crystal, space group, functional, result
AgSnZn4, C2/m, ML-r2SCAN meta-GGA, minimum plasma energy ħω_p 6.74 eV
Sc2VO4(AsO4), I-4m2, ML-r2SCAN meta-GGA, phonon free energy Fph(100 K) 74.6 meV per atom
Sr₃ZnTe₂O₉, "P-3m1, #164", ML-r2SCAN meta-GGA, imaginary part of the interband dielectric function at 2 eV 1.46
Ni₅Zn₂B₂, "Cmce, #64", ML-r2SCAN meta-GGA, Re(ε) at 633 nm -4.2